Compound & Functional & Remark & Electron barrier [eV] \\
\hline
MoB on AlGaN$_{2}$(000-1) & ML-r2SCAN with HSE06 band edges & this method failed a lab check & 1.31 \\
Lu$_{3}$Si$_{5}$ on AlGaN$_{2}$(0001) & ML-r2SCAN with HSE06 band edges & this method failed a lab check & 1.57 \\
ZrRu on Si(001), with interfacial As & ML-r2SCAN with HSE06 band edges & this method failed a lab check & 0.28 \\
Nb$_{5}$Si$_{3}$ on InAlAs$_{2}$(001) & ML-r2SCAN with HSE06 band edges & this method failed a lab check & 0.56 \\
YNi$_{3}$ on ZnO(0001) & ML-r2SCAN with HSE06 band edges & this method failed a lab check & -0.56 \\
ZrMo$_{2}$ on AlN(0001) & ML-r2SCAN with HSE06 band edges & this method failed a lab check & 3.02 \\
Sc$_{2}$Pt on InGaAs$_{2}$(001) & ML-r2SCAN with HSE06 band edges & this method failed a lab check & -0.29 \\
NbPd$_{3}$ on N-terminated diamond(001) & ML-r2SCAN with HSE06 band edges & this method failed a lab check & 3.34 \\
HfGa2 on AlSb(001) & ML-r2SCAN with HSE06 band edges & this method failed a lab check & 0.95 \\
Pd$_{2}$B on CdTe(001) & ML-r2SCAN with HSE06 band edges & this method failed a lab check & 0.43 \\
VNi$_{3}$ on SiGe(001) & ML-r2SCAN with HSE06 band edges & this method failed a lab check & 0.68 \\
PdGa5 on GaAs(001) & ML-r2SCAN with HSE06 band edges & this method failed a lab check & 0.73 \\
Pd2B on β-Ga2O3(001) & ML-r2SCAN with HSE06 band edges & this method failed a lab check & 0.60 \\
Zr3Au on Si(111), with segregated As & ML-r2SCAN with HSE06 band edges & this method failed a lab check & 0.31 \\
NbB on GaN(000-1) & ML-r2SCAN with HSE06 band edges & this method failed a lab check & 0.20 \\
Zr$_{6}$FeAl$_{2}$ on AlGaN$_{2}$(10-10) & ML-r2SCAN with HSE06 band edges & this method failed a lab check & 1.56 \\
RhSn on Ga$_{2}$AsP(001) & ML-r2SCAN with HSE06 band edges & this method failed a lab check & 1.17 \\
ScNi$_{2}$ on InP(110) & ML-r2SCAN with HSE06 band edges & this method failed a lab check & 0.18 \\
ZrC on Si(111), with segregated In & ML-r2SCAN with HSE06 band edges & this method failed a lab check & 0.45 \\
ScPd on Si(110), with segregated Pt & ML-r2SCAN with HSE06 band edges & this method failed a lab check & 0.46 \\
NbPd$_{3}$ on InAlP$_{2}$(001) & ML-r2SCAN with HSE06 band edges & this method failed a lab check & 1.09 \\
NbS on InAs(001) & ML-r2SCAN with HSE06 band edges & this method failed a lab check & -0.42 \\
YTe on c-BN(001) & ML-r2SCAN with HSE06 band edges & this method failed a lab check & 3.13 \\
Cr3Ga on Si(111), with segregated Te & ML-r2SCAN with HSE06 band edges & this method failed a lab check & 0.28 \\